# Output of a DFT surrogate for real and hypothetical materials

We ran ML-r2SCAN on AlNi2 in I41/amd and found that its Q_LSP (−ε′/ε″) at 633 nm is 0.45.

When Ba3Sr2Ca4 in C2/m is calculated with ML-r2SCAN, the Q_LSP (−ε′/ε″) at 633 nm is 1.35.